Estimates, from a fitted model

Table. ML-estimated polycrystalline shear modulus [GPa].
tetragonal SbPCr2O8 (P42/mnm) = 90
Hf4GaN3 = 120
Sb8.81Ni4Sn3.19 = 40
Cl6Mo (P-3m1) = 6.8
Eu0.99Ca0.01Fe2As2 = 33
SiC4N3.4P0.6H10 = 6.0
Al0.9492Ni0.6981Cu0.1745Ti0.1782 = 77
Ba0.92Ni4Sn9.5Sb2.5 = 40